# Estimates from a network trained on simulations for known or invented materials (not simulated directly)

We ran ML-r2SCAN on amorphous Si52La25Nb17Bi6 oxide (remark: a learned potential made the glass) and found that its static dielectric constant is 11.9.
We ran ML-r2SCAN+rVV10 with HSE06 band edges on SiGe (110) deposited on YN (100) and found that its valence band offset of SiGe with respect to YN is 0.95 eV.